# Approximate values from a learned model for known or invented materials

## K0.5Na0.5TaO3/SrSnO3 on AgNbO3(001)
an ML model of a dielectric-dependent hybrid + spin-orbit coupling results
remark: this method failed a lab check
conduction band offset of SrSnO<sub>3</sub> with respect to K<sub>0.5</sub>Na<sub>0.5</sub>TaO<sub>3</sub>: 0.24 eV

## β-In0.5Ga1.5O3/β-Al0.25In0.25Ga1.5O3 on β-Ga2O3(010)
an ML model of a dielectric-dependent hybrid + spin-orbit coupling results
remark: this method failed a lab check
conduction band offset of β-Al<sub>0.25</sub>In<sub>0.25</sub>Ga<sub>1.5</sub>O<sub>3</sub> with respect to β-In<sub>0.5</sub>Ga<sub>1.5</sub>O<sub>3</sub>: 0.49 eV

## interface of Sr<sub>0.5</sub>Pb<sub>0.5</sub>Zr<sub>0.5</sub>Hf<sub>0.5</sub>O<sub>3</sub> with CaZr<sub>x</sub>Sn<sub>1−x</sub>O<sub>3</sub> (x = 0.75) grown on SrTiO<sub>3</sub>(001)
an ML model of a dielectric-dependent hybrid + spin-orbit coupling results
remark: this method failed a lab check
conduction band offset of CaZr<sub>0.75</sub>Sn<sub>0.25</sub>O<sub>3</sub> with respect to Sr<sub>0.5</sub>Pb<sub>0.5</sub>Zr<sub>0.5</sub>Hf<sub>0.5</sub>O<sub>3</sub>: 1.22 eV

## interface of Ba<sub>x</sub>Pb<sub>1−x</sub>TiO<sub>3</sub> (x = 0.5) with LaGa<sub>x</sub>Sc<sub>1−x</sub>O<sub>3</sub> (x = 0.5) grown on NaNbO<sub>3</sub>(001)
an ML model of a dielectric-dependent hybrid + spin-orbit coupling results
remark: this method failed a lab check
conduction band offset of LaGa<sub>0.5</sub>Sc<sub>0.5</sub>O<sub>3</sub> with respect to Ba<sub>0.5</sub>Pb<sub>0.5</sub>TiO<sub>3</sub>: 3.14 eV

## interface of SrTiO<sub>3</sub> with CaHfO<sub>3</sub> grown on K<sub>0.5</sub>Na<sub>0.5</sub>Ta<sub>0.5</sub>Nb<sub>0.5</sub>O<sub>3</sub>(001)
an ML model of a dielectric-dependent hybrid + spin-orbit coupling results
remark: this method failed a lab check
conduction band offset of CaHfO<sub>3</sub> with respect to SrTiO<sub>3</sub>: 2.63 eV

## interface of AgNbO<sub>3</sub> with Ba<sub>x</sub>Ca<sub>1−x</sub>ZrO<sub>3</sub> (x = 0.5) grown on NdGaO<sub>3</sub>(001)
an ML model of a dielectric-dependent hybrid + spin-orbit coupling results
remark: this method failed a lab check
conduction band offset of Ba<sub>0.5</sub>Ca<sub>0.5</sub>ZrO<sub>3</sub> with respect to AgNbO<sub>3</sub>: 2.19 eV

## LaGaO3/KTa0.25Sb0.75O3 on Ba0.5Pb0.5Hf0.25Sn0.75O3(001)
an ML model of a dielectric-dependent hybrid + spin-orbit coupling results
remark: this method failed a lab check
conduction band offset of KTa<sub>0.25</sub>Sb<sub>0.75</sub>O<sub>3</sub> with respect to LaGaO<sub>3</sub>: -3.04 eV

## interface of SrSnO<sub>3</sub> with LaAl<sub>x</sub>In<sub>1−x</sub>O<sub>3</sub> (x = 0.75) grown on GdScO<sub>3</sub>(001)
an ML model of a dielectric-dependent hybrid + spin-orbit coupling results
remark: this method failed a lab check
conduction band offset of LaAl<sub>0.75</sub>In<sub>0.25</sub>O<sub>3</sub> with respect to SrSnO<sub>3</sub>: 2.36 eV

## interface of SrZrO<sub>3</sub> with La<sub>x</sub>Y<sub>1−x</sub>ScO<sub>3</sub> (x = 0.5) grown on BaSnO<sub>3</sub>(001)
an ML model of a dielectric-dependent hybrid + spin-orbit coupling results
remark: this method failed a lab check
conduction band offset of La<sub>0.5</sub>Y<sub>0.5</sub>ScO<sub>3</sub> with respect to SrZrO<sub>3</sub>: 0.71 eV

## interface of β-(Al<sub>x</sub>Ga<sub>1−x</sub>)<sub>2</sub>O<sub>3</sub> (x = 0.75) with β-AlGaO<sub>3</sub> grown on β-Ga<sub>2</sub>O<sub>3</sub>(−201)
an ML model of a dielectric-dependent hybrid + spin-orbit coupling results
remark: this method failed a lab check
conduction band offset of β-AlGaO<sub>3</sub> with respect to β-Al<sub>1.5</sub>Ga<sub>0.5</sub>O<sub>3</sub>: -0.38 eV

## interface of AgNbO<sub>3</sub> with SrHf<sub>x</sub>Sn<sub>1−x</sub>O<sub>3</sub> (x = 0.25) grown on SrTiO<sub>3</sub>(001)
an ML model of a dielectric-dependent hybrid + spin-orbit coupling results
remark: this method failed a lab check
conduction band offset of SrHf<sub>0.25</sub>Sn<sub>0.75</sub>O<sub>3</sub> with respect to AgNbO<sub>3</sub>: 2.03 eV

## K0.5Ag0.5NbO3/CaHfO3 on Sr0.5Pb0.5Zr0.25Sn0.75O3(001)
an ML model of a dielectric-dependent hybrid + spin-orbit coupling results
remark: this method failed a lab check
conduction band offset of CaHfO<sub>3</sub> with respect to K<sub>0.5</sub>Ag<sub>0.5</sub>NbO<sub>3</sub>: 3.20 eV

## interface of BaTiO<sub>3</sub> with La<sub>0.5</sub>Bi<sub>0.5</sub>Al<sub>0.25</sub>In<sub>0.75</sub>O<sub>3</sub> grown on SrTiO<sub>3</sub>(001)
an ML model of a dielectric-dependent hybrid + spin-orbit coupling results
remark: this method failed a lab check
conduction band offset of La<sub>0.5</sub>Bi<sub>0.5</sub>Al<sub>0.25</sub>In<sub>0.75</sub>O<sub>3</sub> with respect to BaTiO<sub>3</sub>: 1.31 eV

## PbHfO3/SrSnO3 on BiInO3(001)
an ML model of a dielectric-dependent hybrid + spin-orbit coupling results
remark: this method failed a lab check
conduction band offset of SrSnO<sub>3</sub> with respect to PbHfO<sub>3</sub>: -0.80 eV

## interface of Sr<sub>x</sub>Pb<sub>1−x</sub>TiO<sub>3</sub> (x = 0.5) with La<sub>x</sub>Y<sub>1−x</sub>LuO<sub>3</sub> (x = 0.5) grown on SrTiO<sub>3</sub>(001)
an ML model of a dielectric-dependent hybrid + spin-orbit coupling results
remark: this method failed a lab check
conduction band offset of La<sub>0.5</sub>Y<sub>0.5</sub>LuO<sub>3</sub> with respect to Sr<sub>0.5</sub>Pb<sub>0.5</sub>TiO<sub>3</sub>: 3.42 eV

## KNbO3/PbHfO3 on BiScO3(001)
an ML model of a dielectric-dependent hybrid + spin-orbit coupling results
remark: this method failed a lab check
conduction band offset of PbHfO<sub>3</sub> with respect to KNbO<sub>3</sub>: 1.08 eV

## interface of NaSbO<sub>3</sub> with LaSc<sub>x</sub>Y<sub>1−x</sub>O<sub>3</sub> (x = 0.25) grown on PbHfO<sub>3</sub>(001)
an ML model of a dielectric-dependent hybrid + spin-orbit coupling results
remark: this method failed a lab check
conduction band offset of LaSc<sub>0.25</sub>Y<sub>0.75</sub>O<sub>3</sub> with respect to NaSbO<sub>3</sub>: 3.95 eV

## interface of BaTiO<sub>3</sub> with Ca<sub>x</sub>Pb<sub>1−x</sub>SnO<sub>3</sub> (x = 0.5) grown on GdScO<sub>3</sub>(001)
an ML model of a dielectric-dependent hybrid + spin-orbit coupling results
remark: this method failed a lab check
conduction band offset of Ca<sub>0.5</sub>Pb<sub>0.5</sub>SnO<sub>3</sub> with respect to BaTiO<sub>3</sub>: 0.75 eV

## β-Al0.5Ga1.5O3/β-Al1.5In0.5O3 on β-Al0.75In0.5Ga0.75O3(−201)
an ML model of a dielectric-dependent hybrid + spin-orbit coupling results
remark: this method failed a lab check
conduction band offset of β-Al<sub>1.5</sub>In<sub>0.5</sub>O<sub>3</sub> with respect to β-Al<sub>0.5</sub>Ga<sub>1.5</sub>O<sub>3</sub>: 0.74 eV

## interface of KNbO<sub>3</sub> with CaZrO<sub>3</sub> grown on K<sub>0.5</sub>Ag<sub>0.5</sub>TaO<sub>3</sub>(001)
an ML model of a dielectric-dependent hybrid + spin-orbit coupling results
remark: this method failed a lab check
conduction band offset of CaZrO<sub>3</sub> with respect to KNbO<sub>3</sub>: 2.85 eV

## interface of β-Al<sub>0.25</sub>In<sub>0.25</sub>Ga<sub>1.5</sub>O<sub>3</sub> with β-AlIn<sub>x</sub>Ga<sub>1−x</sub>O<sub>3</sub> (x = 0.25) grown on β-Al<sub>0.5</sub>Ga<sub>1.5</sub>O<sub>3</sub>(001)
an ML model of a dielectric-dependent hybrid + spin-orbit coupling results
remark: this method failed a lab check
conduction band offset of β-AlIn<sub>0.25</sub>Ga<sub>0.75</sub>O<sub>3</sub> with respect to β-Al<sub>0.25</sub>In<sub>0.25</sub>Ga<sub>1.5</sub>O<sub>3</sub>: 0.54 eV

## Sr0.5Pb0.5SnO3/Ba0.5Sr0.5HfO3 on La0.5Bi0.5In0.5Y0.5O3(001)
an ML model of a dielectric-dependent hybrid + spin-orbit coupling results
remark: this method failed a lab check
conduction band offset of Ba<sub>0.5</sub>Sr<sub>0.5</sub>HfO<sub>3</sub> with respect to Sr<sub>0.5</sub>Pb<sub>0.5</sub>SnO<sub>3</sub>: 2.03 eV

## interface of Ba<sub>0.5</sub>Sr<sub>0.5</sub>Hf<sub>0.75</sub>Ti<sub>0.25</sub>O<sub>3</sub> with Sr<sub>x</sub>Ca<sub>1−x</sub>HfO<sub>3</sub> (x = 0.5) grown on La<sub>0.5</sub>Bi<sub>0.5</sub>Al<sub>0.5</sub>Sc<sub>0.5</sub>O<sub>3</sub>(001)
an ML model of a dielectric-dependent hybrid + spin-orbit coupling results
remark: this method failed a lab check
conduction band offset of Sr<sub>0.5</sub>Ca<sub>0.5</sub>HfO<sub>3</sub> with respect to Ba<sub>0.5</sub>Sr<sub>0.5</sub>Hf<sub>0.75</sub>Ti<sub>0.25</sub>O<sub>3</sub>: 1.62 eV

## β-Al1.25Ga0.75O3/β-Al1.5In0.25Ga0.25O3 on β-Al0.5Ga1.5O3(010)
an ML model of a dielectric-dependent hybrid + spin-orbit coupling results
remark: this method failed a lab check
conduction band offset of β-Al<sub>1.5</sub>In<sub>0.25</sub>Ga<sub>0.25</sub>O<sub>3</sub> with respect to β-Al<sub>1.25</sub>Ga<sub>0.75</sub>O<sub>3</sub>: -0.38 eV

## interface of LaAl<sub>x</sub>Y<sub>1−x</sub>O<sub>3</sub> (x = 0.25) with BaTiO<sub>3</sub> grown on YScO<sub>3</sub>(001)
an ML model of a dielectric-dependent hybrid + spin-orbit coupling results
remark: this method failed a lab check
conduction band offset of BaTiO<sub>3</sub> with respect to LaAl<sub>0.25</sub>Y<sub>0.75</sub>O<sub>3</sub>: -3.29 eV

## β-Al1.5In0.5O3/β-Al0.75In0.5Ga0.75O3 on β-Al0.75Ga1.25O3(010)
an ML model of a dielectric-dependent hybrid + spin-orbit coupling results
remark: this method failed a lab check
conduction band offset of β-Al<sub>0.75</sub>In<sub>0.5</sub>Ga<sub>0.75</sub>O<sub>3</sub> with respect to β-Al<sub>1.5</sub>In<sub>0.5</sub>O<sub>3</sub>: -0.90 eV

## LaScO3/La0.5Bi0.5Al0.25Sc0.75O3 on SrTiO3(001)
an ML model of a dielectric-dependent hybrid + spin-orbit coupling results
remark: this method failed a lab check
conduction band offset of La<sub>0.5</sub>Bi<sub>0.5</sub>Al<sub>0.25</sub>Sc<sub>0.75</sub>O<sub>3</sub> with respect to LaScO<sub>3</sub>: -1.73 eV

## interface of SrZrO<sub>3</sub> with La<sub>x</sub>Y<sub>1−x</sub>ScO<sub>3</sub> (x = 0.5) grown on SrHf<sub>0.5</sub>Ti<sub>0.5</sub>O<sub>3</sub>(001)
an ML model of a dielectric-dependent hybrid + spin-orbit coupling results
remark: this method failed a lab check
conduction band offset of La<sub>0.5</sub>Y<sub>0.5</sub>ScO<sub>3</sub> with respect to SrZrO<sub>3</sub>: 0.94 eV

## interface of β-Ga<sub>2</sub>O<sub>3</sub> with β-(Al<sub>x</sub>Ga<sub>1−x</sub>)<sub>2</sub>O<sub>3</sub> (x = 0.625) grown on β-AlGaO<sub>3</sub>(−201)
an ML model of a dielectric-dependent hybrid + spin-orbit coupling results
remark: this method failed a lab check
conduction band offset of β-Al<sub>1.25</sub>Ga<sub>0.75</sub>O<sub>3</sub> with respect to β-Ga<sub>2</sub>O<sub>3</sub>: 1.10 eV

## β-In0.25Ga1.75O3/β-Al0.25In0.25Ga1.5O3 on β-AlGaO3(010)
an ML model of a dielectric-dependent hybrid + spin-orbit coupling results
remark: this method failed a lab check
conduction band offset of β-Al<sub>0.25</sub>In<sub>0.25</sub>Ga<sub>1.5</sub>O<sub>3</sub> with respect to β-In<sub>0.25</sub>Ga<sub>1.75</sub>O<sub>3</sub>: 0.24 eV

## interface of Sr<sub>x</sub>Pb<sub>1−x</sub>ZrO<sub>3</sub> (x = 0.5) with BaSnO<sub>3</sub> grown on LaScO<sub>3</sub>(001)
an ML model of a dielectric-dependent hybrid + spin-orbit coupling results
remark: this method failed a lab check
conduction band offset of BaSnO<sub>3</sub> with respect to Sr<sub>0.5</sub>Pb<sub>0.5</sub>ZrO<sub>3</sub>: -2.29 eV

## interface of PbZr<sub>x</sub>Ti<sub>1−x</sub>O<sub>3</sub> (x = 0.75) with BaTiO<sub>3</sub> grown on BaZr<sub>0.75</sub>Hf<sub>0.25</sub>O<sub>3</sub>(001)
an ML model of a dielectric-dependent hybrid + spin-orbit coupling results
remark: this method failed a lab check
conduction band offset of BaTiO<sub>3</sub> with respect to PbZr<sub>0.75</sub>Ti<sub>0.25</sub>O<sub>3</sub>: -0.76 eV